Task: estimate the ML-r2SCAN+rVV10 result for Ga2TeS2 (Cc).
Answer: rigidity modulus 24 GPa

Task: estimate the ML-r2SCAN+rVV10 result for the potassium neodymium niobium oxide KNdNb2O7 (Amm2).
Answer: rigidity modulus 50 GPa